tetragonal BeH₂Cl₂ in P4₂/mmc was studied in ML-r2SCAN+rVV10 shifted to the HSE06 gap, where its n(589 nm) equals 1.61.
Within ML-r2SCAN shifted to the HSE06 gap, triclinic LaAuSnS₃ in P-1 is found to have a n(589 nm) of 3.42.
monoclinic C₅H₅NO₃S in P2₁/c was studied in ML-r2SCAN+rVV10 shifted to the HSE06 gap, where its n(589 nm) equals 1.83.
Within ML-r2SCAN+U shifted to the HSE06 gap, monoclinic BeGaPaO₅ in C2/c is found to have a n(589 nm) of 1.94.
tetragonal HgBeS₂ in P-4m2 was studied in ML-r2SCAN shifted to the HSE06 gap, where its n(589 nm) equals 2.77.
trigonal NaLiTcBr₆ in P-31c was studied in ML-r2SCAN+U+rVV10 shifted to the HSE06 gap, where its n(589 nm) equals 2.23.
tetragonal BaAgTeF in P4/nmm was studied in ML-r2SCAN+rVV10 shifted to the HSE06 gap, where its n(589 nm) equals 2.65.
Within ML-r2SCAN+U shifted to the HSE06 gap, V2PrSbO8 in Cmmm is found to have a n(589 nm) of 2.31.
monoclinic LaAlTe₃ in P2₁/c was studied in ML-r2SCAN+rVV10 shifted to the HSE06 gap, where its n(589 nm) equals 3.54.
Within ML-r2SCAN+rVV10 shifted to the HSE06 gap, Na2Li2SrBi2 in R-3m is found to have a n(589 nm) of 4.11.
CaRuO4 in I41/a was studied in ML-r2SCAN shifted to the HSE06 gap, where its n(589 nm) equals 2.53.
triclinic Ba₁₀In₂Se₇S₆ in P-1 was studied in ML-r2SCAN+rVV10 shifted to the HSE06 gap, where its n(589 nm) equals 2.37.
monoclinic HgCdCl₄ in C2/m was studied in ML-r2SCAN shifted to the HSE06 gap + spin-orbit coupling, where its n(589 nm) equals 1.96.
Within ML-r2SCAN+U, orthorhombic NaSiMo₄O₁₃ in Pbcn is found to have a n(589 nm) of 2.25.
Within ML-r2SCAN shifted to the HSE06 gap, KCeTaO5 in C2/c is found to have a n(589 nm) of 1.95.
Within ML-r2SCAN+rVV10 shifted to the HSE06 gap, cubic MgCd₃Te₄ in P-43m is found to have a n(589 nm) of 2.87.
monoclinic potassium tetrafluorogallate in P2₁/m was studied in ML-r2SCAN+rVV10 shifted to the HSE06 gap, where its n(589 nm) equals 1.42.
RbAgSe2O6F2 in C2/m was studied in ML-r2SCAN shifted to the HSE06 gap, where its n(589 nm) equals 1.66.
monoclinic SbBSe₃O₉ in P2₁/c was studied in ML-r2SCAN shifted to the HSE06 gap + spin-orbit coupling, where its n(589 nm) equals 1.89.
triclinic Na₄Zr₂In₄H₈C₉S₁₅ in P-1 was studied in ML-r2SCAN+rVV10 shifted to the HSE06 gap, where its n(589 nm) equals 2.35.
Within ML-r2SCAN+U shifted to the HSE06 gap, Ta(SbO4)2 in Pc is found to have a n(589 nm) of 2.13.
C15I17Br3OS in P-1 was studied in ML-r2SCAN+rVV10 shifted to the HSE06 gap, where its n(589 nm) equals 2.30.
Within ML-r2SCAN+U shifted to the HSE06 gap, Ba2AlRu2F11 in P32 is found to have a n(589 nm) of 1.63.
Within ML-r2SCAN shifted to the HSE06 gap, tetragonal Ba₁₁Os₄O₂₄ in I4₁/a is found to have a n(589 nm) of 2.30.
monoclinic Ba₂Ag₂HfS₅ in C2/m was studied in ML-r2SCAN+rVV10 shifted to the HSE06 gap, where its n(589 nm) equals 2.82.
Within ML-r2SCAN+rVV10 shifted to the HSE06 gap, tetragonal Sr₅ZrTi₄O₁₅ in I4/mcm is found to have a n(589 nm) of 2.26.
monoclinic Hg₅Mo₂O₁₀ in P2₁/c was studied in ML-r2SCAN+rVV10 shifted to the HSE06 gap, where its n(589 nm) equals 2.43.
SrMg2F6 in Pnma was studied in ML-r2SCAN shifted to the HSE06 gap, where its n(589 nm) equals 1.42.
Within ML-r2SCAN+rVV10 shifted to the HSE06 gap, orthorhombic tungsten difluoride dioxide in Pmc2₁ is found to have a n(589 nm) of 1.94.
Within ML-r2SCAN+U shifted to the HSE06 gap, CoVTeO6 in P-31c is found to have a n(589 nm) of 2.59.
Within ML-r2SCAN shifted to the HSE06 gap, trigonal Na₂HfTeO₆ in P-31c is found to have a n(589 nm) of 1.80.
Within ML-r2SCAN+U shifted to the HSE06 gap, Cs2Fe(HPO3)2 in Cc is found to have a n(589 nm) of 1.65.